Output of a DFT surrogate

We ran ML-r²SCAN0 on tetragonal Sr₂MnSn₈O₂₀ (P4/nmm, No. 129) and found that its predicted band gap is 4.28 eV.
We ran ML-DFT (r2SCAN) on Mg2MnP2Ir2 (Pmm2) and found that its predicted band gap is 0.00 eV.
We ran ML-DFT (r2SCAN) on orthorhombic Ca₂Re₄Ag₅Mo₃W (Pmm2, No. 25) and found that its predicted band gap is 0.00 eV.
We ran ML-DFT (r2SCAN) on cubic Y₂NiHg (Pm3̄m, No. 221) and found that its predicted band gap is 0.00 eV.
We ran ML-DFT (r2SCAN) on AgCrF4 (P21/c) and found that its predicted band gap is 1.99 eV.
When orthorhombic RaThAs₂ (Pccn, No. 56) is calculated with ML-r²SCAN+rVV10, the predicted band gap is 0.42 eV.
When rhombohedral Hf₅Mn₄Fe₃CoNi₁₃ (R3̄m, No. 166) is calculated with ML-DFT (r2SCAN), the predicted band gap is 0.00 eV.
We ran ML-DFT (PBEsol) on Cs6La6Mg23Cu23S2 (Cmm2) and found that its predicted band gap is 0.00 eV.